A fitted model's guesses for known or invented materials (not calculations).

[ML-r2SCAN+U] K3Y5Cr2BiO13 in P-1, triclinic: G-modulus = 46.4 GPa
[ML-r2SCAN+rVV10] Ca2BN2Br in R-3m, rhombohedral: electron effective mass = 0.47 m0
[an ML model of a learned potential] glassy Si0.67Sr0.33O1.05N0.41: mass density (ρ) = 3.31 g/cm³
[ML-DFT (r2SCAN)] (1 0 4)-oriented CaLaSe2 surface in P4/mmm, tetragonal: E_surf = 0.56 J m-2
[ML-r2SCAN with HSE06's shift] amorphous Si43B31Zr26 oxide (remark: a learned potential made the glass; this method failed a lab check): estimated Tauc optical gap = 5.85 eV
[ML-vdW-DF3-opt2] ZnNb2Te4 in F-43m: estimated bandgap = 0.00 eV
[ML-HSE06, on the structure from r2SCAN+U] MgZr4O10 in Amm2, orthorhombic: high-frequency dielectric constant ε_∞ = 4.21
[ML-HSE06 with spin–orbit coupling] In0.6875Al0.3125As0.75P0.25/AlAs0.6875Sb0.3125 on InP(001) (remark: this method failed a lab check): CBO (second layer relative to the first layer) = 0.41 eV
[ML-DFT (r2SCAN)] Cs2NaAs3O9 in P2_1, monoclinic: compression modulus = 22.5 GPa
[ML-r2SCAN+rVV10] P6_3/mmc MoS2(0001)/P6_3/mmc Dy(0001) junction (remark: this method failed a lab check): work of separation (WoS) = 1.84 J m-2
[an ML model of the study of adsorption in HSE06+D4 (starting from r2SCAN's structures)] (3 1 2)-oriented Cr5GeB2 surface in I4/mcm, tetragonal: hydrogen adsorption energy E_ads at the HSE06-D4 level = -1.04 eV
[ML-DFT (r2SCAN)] Ba3Pb4Si4B4O21 in Pmn2_1, orthorhombic: high-frequency dielectric constant ε_∞ = 3.53
[ML-DFT (r2SCAN)] CAsOF7 in C2, monoclinic: electron effective mass = 1.38 m0
[ML-DFT (r2SCAN)] Rb2SrBr4 in Cmce, orthorhombic: high-frequency dielectric constant ε_∞ (r2SCAN) = 2.57
[an ML model of a dielectric-dependent hybrid with spin–orbit coupling] Sr0.5Pb0.5HfO3/LaAl0.75In0.25O3 on PbHfO3(001) (remark: this method failed a lab check): CBO (second layer relative to the first layer) = 0.83 eV
[ML-DFT (r2SCAN)] Zr5Pd3 in P6_3/mcm, hexagonal (remark: without LO-TO splitting): highest-frequency Γ mode without LO–TO splitting = 226 1/cm
[ML-DFT (r2SCAN)] 4H-SiC(0001) covered by MoB: interface energy = 2.42 J m-2
[ML-r2SCAN+rVV10] RaIn(BF4)F2 in P1, triclinic (remark: without LO-TO splitting): highest-frequency Γ mode without LO–TO splitting = 1123 1/cm
[ML-r2SCAN+U] (0 0 1)-oriented LiCoO4 surface in P2_1/c, monoclinic, from the bulk band edges: ionization potential = 6.83 eV
[an ML model of the study of a defect (r2SCAN, against HSE06's band edges)] Hf2ON2 in C2/m, monoclinic, Li at an interstitial site (remark: further charges may be stable): defect formation energy at mid-gap under the most favorable growth conditions = 0.30 eV
[ML-r2SCAN with HSE06 band edges] NbSi2 on H-terminated diamond(001) (remark: this method failed a lab check): n-type barrier height = 4.87 eV
[ML-r2SCAN+rVV10 with HSE06 band edges] P6_3/mmc WSe2(0001)/R-3 ZnGeO3(0001) heterostructure: VBO (film relative to the substrate) = 2.03 eV
[ML-DFT (r2SCAN)] Pt6AuSn in P4/mmm, tetragonal: formation energy per atom = -0.15 eV atom⁻¹
[ML-r2SCAN+rVV10] amorphous Sn10As67S23 (remark: a learned potential made the glass): modulus of elasticity = 29.0 GPa